Task: estimate the ML-r²SCAN+rVV10 with HSE06 band edges result for H-phase Ti₂AlN(0001) on top of orthorhombic Rb₂S₃(010) (remark: this method failed a lab check).
Answer: barrier height ΦBp 1.43 eV